crystal, symmetry, functional, magnetic transition temperature (MFA) [K]
Ca3Ni3TiO8, R-3m, ML-r2SCAN+U, 27.3